compound; method; remark; electron barrier [eV]
Pm-3m AuZn(110) on Pmn21 Cu2HgSiSe4(010); ML-r2SCAN+rVV10 with HSE06 band edges; this method failed a lab check; 0.13
cubic C(110) contacted by fcc Pt(111); ML-r2SCAN+rVV10 with HSE06 band edges; this method failed a lab check; 4.08